tetragonal SrHBr(001)/defect chalcopyrite ZnAl2Te4(100) stack | ML-r²SCAN+rVV10 with HSE06 band edges | valence band step from ZnAl2Te4 to SrHBr -0.57 eV
orthorhombic SrZnO2(001)/tetragonal GeO2(110) stack | ML-r²SCAN+rVV10 with HSE06 band edges | valence band step from GeO2 to SrZnO2 0.58 eV
Fm-3m PbSe(100) on I-42d AgGaSe2(101) | ML-r²SCAN+rVV10 with HSE06 band edges | valence band step from AgGaSe2 to PbSe 0.68 eV
cubic ZnSe(110)/tetragonal Cu2CdSiTe4(103) stack | ML-r²SCAN+rVV10 with HSE06 band edges | valence band step from Cu2CdSiTe4 to ZnSe -0.98 eV
Ia-3 In2O3(110) on P4mm PbTiO3(100) | ML-r²SCAN+rVV10 with HSE06 band edges | valence band step from PbTiO3 to In2O3 -1.21 eV
F-43m SiC(110) on Pm-3m KNiF3(110) | ML-r²SCAN+rVV10 with HSE06 band edges | valence band step from KNiF3 to SiC 3.06 eV
B1 MgO(100)/B1 LiF(100) stack | ML-r²SCAN+rVV10 with HSE06 band edges | valence band step from LiF to MgO 3.31 eV
F-43m BAs(111)B on P63/mmc MoS2(0001) | ML-r²SCAN+rVV10 with HSE06 band edges | valence band step from MoS2 to BAs 0.48 eV